Machine-learning estimates, not calculations

At the ML-estimated r2SCAN level, vacancy-mediated As_O (V_O partner) carrying total charge -1 in hafnon, HfSiO4 shows a migration barrier of 3.98 eV. At the surrogate HSE06 level, B at a site normally held by Zn next to B occupying one Zn site in zinc-blende ZnS shows a binding energy (positive if they attract) (B_Zn(+1) + B_Zn(+1) → B_Zn–B_Zn(+2)) of -0.23 eV. According to estimated HSE06, S(i) in the -2 charge state in GaAs [F-43m] (zinc-blende) has a migration barrier of 1.14 eV. According to ML-predicted HSE06, a Sb_C substitution beside Ru in place of one C atom in diamond (C) has a binding energy with the Fermi level at the conduction band's bottom of 2.59 eV. According to surrogate HSE06, Mo on Si's site next to interstitial Na in silicon has a binding energy of the complex formed via Mo_Si(0) + Na_i(+1) + e⁻ → Mo_Si–Na_i(0) of 0.34 eV. According to estimated HSE06, the nearest-neighbour configuration of Re at a site normally held by Hf and C substituting for O in polar orthorhombic HfO2 has a neutral complex dissociation energy of 2.92 eV. At the surrogate HSE06 level, the Zr-on-Al substitution as a nearest neighbour of Fe occupying one Al site in alpha-Al2O3 (remark: shallow levels aren't counted) shows a transition level for 0/-1 relative to the VBM of 6.32 eV. At the ML-HSE06 level, Nb migration by the vacancy mechanism in SiC [F-43m] (3C, on Si's site, paired with a vacancy of Si, charge +2) shows a diffusion barrier of 6.52 eV. At the ML-predicted HSE06 level, the Lu_La-V_La complex in hexagonal La2O3 shows a charge-conserving binding energy for Lu_La(0) + v_La(-3) → Lu_La–v_La(-3) of 0.1 eV. According to ML-HSE06, the Na interstitial adjacent to a single Li interstitial in wurtzite AlN (remark: shallow levels aren't counted) has a distance of the +2/0 level below the conduction band of 0.93 eV. At the surrogate r2SCAN level, F in interstitial configuration in NiSi2 (fluorite-type) shows an activation energy for migration of 0.69 eV. According to ML-predicted HSE06, a complex of the Al-on-Si substitution and the Li interstitial at nearest-neighbour separation in alpha-quartz SiO2 (remark: shallow levels aren't counted) has a transition level for +1/0 relative to the VBM of 0.31 eV.